Values estimated by a neural network for materials that may not exist (not calculations)

With ML-r²SCAN, we obtain for the a-Al₂O₃/crystalline Ni₃Ca interface (remark: a learned potential made the glass; this method failed a lab check) an effective work function of 3.62 eV.
Calculations on the a-Al₂O₃/W₃Bi interface, with 4.5 O/nm² at the interface with ML-r²SCAN (remark: a learned potential made the glass; this method failed a lab check) yield an effective work function of 4.62 eV.
Calculations on the a-HfO₂/TaTi interface, with 7 O/nm² at the interface with ML-r²SCAN (remark: a learned potential made the glass; this method failed a lab check) yield an effective work function of 3.71 eV.
Calculations on the a-ZrO₂/AgNb interface with ML-r²SCAN (remark: a learned potential made the glass; this method failed a lab check) yield an effective work function of 3.91 eV.
With ML-r²SCAN, we obtain for the a-SiO₂/PtSr interface (remark: a learned potential made the glass; this method failed a lab check) an effective work function of 2.94 eV.
Calculations on TaTi on amorphous HfO2 with 2 O/nm² between them with ML-r²SCAN (remark: a learned potential made the glass; this method failed a lab check) yield an effective work function of 3.70 eV.
Calculations on the a-ZrO₂/Ta₃Ni interface with ML-r²SCAN (remark: a learned potential made the glass; this method failed a lab check) yield an effective work function of 3.96 eV.
With ML-r²SCAN, we obtain for the a-ZrO₂/crystalline Sc₃Hf interface (remark: a learned potential made the glass; this method failed a lab check) an effective work function of 3.48 eV.
With ML-r²SCAN, we obtain for the a-Al₂O₃/largely disordered Pd₃Pb interface (remark: a learned potential made the glass; this method failed a lab check) an effective work function of 4.73 eV.
Calculations on Ta3La on amorphous HfSiO4 with 2 O/nm² between them with ML-r²SCAN (remark: a learned potential made the glass; this method failed a lab check) yield an effective work function of 3.75 eV.
With ML-r²SCAN, we obtain for Be3W on amorphous HfO2 with 4.5 O/nm² between them (remark: a learned potential made the glass; this method failed a lab check) an effective work function of 3.79 eV.
Calculations on the a-ZrO₂/BaTl interface with ML-r²SCAN (remark: a learned potential made the glass; this method failed a lab check) yield an effective work function of 3.54 eV.
Calculations on the a-HfO₂/NbSc interface with ML-r²SCAN (remark: a learned potential made the glass; this method failed a lab check) yield an effective work function of 3.39 eV.
With ML-r²SCAN, we obtain for the a-HfSiO₄/crystalline HfZr interface, with 2 O/nm² at the interface (remark: a learned potential made the glass; this method failed a lab check) an effective work function of 3.88 eV.
With ML-r²SCAN, we obtain for the a-Al₂O₃/crystalline Ru₃Ta interface (remark: a learned potential made the glass; this method failed a lab check) an effective work function of 4.50 eV.
With ML-r²SCAN, we obtain for the a-SiO₂/largely disordered Sr interface (remark: a learned potential made the glass; this method failed a lab check) an effective work function of 2.82 eV.
Calculations on the a-ZrO₂/AgCr interface with ML-r²SCAN (remark: a learned potential made the glass; this method failed a lab check) yield an effective work function of 3.95 eV.
Calculations on Co3Pb on amorphous HfSiO4 with ML-r²SCAN (remark: a learned potential made the glass; this method failed a lab check) yield an effective work function of 4.44 eV.
Calculations on the a-ZrO₂/CdRh interface with ML-r²SCAN (remark: a learned potential made the glass; this method failed a lab check) yield an effective work function of 4.04 eV.
Calculations on the a-ZrO₂/AuLu interface with ML-r²SCAN (remark: a learned potential made the glass; this method failed a lab check) yield an effective work function of 3.59 eV.
With ML-r²SCAN, we obtain for the a-Al₂O₃/NbY interface, with 7 O/nm² at the interface (remark: a learned potential made the glass; this method failed a lab check) an effective work function of 3.18 eV.
Calculations on the a-Al₂O₃/LaW interface with ML-r²SCAN (remark: a learned potential made the glass; this method failed a lab check) yield an effective work function of 3.35 eV.
Calculations on the a-Al₂O₃/largely disordered Ir₃Ag interface with ML-r²SCAN (remark: a learned potential made the glass; this method failed a lab check) yield an effective work function of 4.92 eV.
With ML-r²SCAN, we obtain for the a-ZrO₂/AgIr interface (remark: a learned potential made the glass; this method failed a lab check) an effective work function of 4.13 eV.
With ML-r²SCAN, we obtain for crystalline TiN on amorphous HfO2 (remark: a learned potential made the glass; this method failed a lab check) an effective work function of 3.67 eV.
Calculations on the a-ZrO₂/crystalline Hf₃ZrN₄ interface with ML-r²SCAN (remark: a learned potential made the glass; this method failed a lab check) yield an effective work function of 3.46 eV.
With ML-r²SCAN, we obtain for the a-Al₂O₃/IrHf interface (remark: a learned potential made the glass; this method failed a lab check) an effective work function of 3.89 eV.
With ML-r²SCAN, we obtain for the a-Al₂O₃/crystalline MoNbN₂ interface (remark: a learned potential made the glass; this method failed a lab check) an effective work function of 3.57 eV.
Calculations on the a-HfO₂/crystalline Zr₃MoC₄ interface with ML-r²SCAN (remark: a learned potential made the glass; this method failed a lab check) yield an effective work function of 4.15 eV.
With ML-r²SCAN, we obtain for the a-ZrO₂/SiCo interface (remark: a learned potential made the glass; this method failed a lab check) an effective work function of 4.09 eV.
Calculations on the a-ZrO₂/crystalline NbTaN₂ interface, with 7 O/nm² at the interface with ML-r²SCAN (remark: a learned potential made the glass; this method failed a lab check) yield an effective work function of 5.11 eV.
Calculations on the a-Al₂O₃/crystalline Au₃Mo interface with ML-r²SCAN (remark: a learned potential made the glass; this method failed a lab check) yield an effective work function of 4.89 eV.